{"formula": "Ca6Zr3Cd3Hg2S17", "sg": "Cc", "xc": "ML-r²SCAN", "density of states effective mass for electrons [m_e]": 1.63}
{"formula": "Ba2CdO2Br2", "sg": "C2/m", "xc": "ML-r²SCAN", "density of states effective mass for electrons [m_e]": 0.42}